Surrogate-model predictions

According to ML-estimated r2SCAN+rVV10, Cmcm ScGe(010) on Pnma CoB(210) has a work of separation W_sep of 3.1 J m-2.